ML-r2SCAN meta-GGA gives monoclinic barium peroxide (BaO2) (space group No. 5) a r2SCAN high-frequency relative permittivity of 3.3. ML-r2SCAN meta-GGA gives Ca2Zr3MnAs2O14 (space group P-1) an average electron effective mass of 1.5 m₀. ML-r²SCAN+rVV10 with HSE06 band edges predicts that I4/mmm TiAl3(112) on Cmc21 SrBi2Ta2O9(100) (remark: this method failed a lab check) has a Schottky barrier to the conduction band of 0.7 eV. ML-r²SCAN+rVV10 predicts that C15 ScNi2(100) on tetragonal HfO2(001) (remark: this method failed a lab check) has a W_sep of 2.4 J/m². ML-r2SCAN meta-GGA predicts that orthorhombic Y10Al2AsN11 (space group No. 21) has a heat of formation of -1.8 eV/atom. ML-r2SCAN meta-GGA predicts that the trigonal Ge4S3 (0001) surface (space group No. 162) has a WF of 5.1 eV. ML-r²SCAN+rVV10 gives melt-quenched amorphous indium calcium tungsten silicon oxide (Ca/(In+Ca+W+Si) = 0.25, W/(In+Ca+W+Si) = 0.16, Si/(In+Ca+W+Si) = 0.11) (remark: a learned potential made the glass) a mass density (ρ) of 5.6 g/cm³. ML-r²SCAN+U on a learned potential's paths gives lanthanum interstitial migration in tetragonal La4Mg3O8 (space group No. 139) (ion charge: 3, path: the easiest) a migration barrier of 2.6 eV. ML-r²SCAN+rVV10 predicts that the (110) surface of TbBeB4 (space group Cmcm) has a surface energy of 2.5 J/m². ML-r²SCAN+rVV10 predicts that monoclinic LiTmMgIn4Se6 (space group No. 14) has a modulus of elasticity in shear of 23 GPa. ML-r2SCAN meta-GGA predicts that BaLiI3 (space group C2) has an ε(0) of 11. ML-HSE06 + SOC gives the Ge/ZnSeTe (Te content 25%) interface, strained to CdS (001) (remark: this method failed a lab check) a barrier height for electrons going from Ge to ZnSe0.75Te0.25 of 0.4 eV.